Estimated by a model fitted to DFT

[ML-DFT-HSE06] wurtzite AlN, rhenium-zinc pair (ReAl–ZnAl) (remark: shallow levels aren't counted): transition level above valence band (+2/+1) = 0.85 eV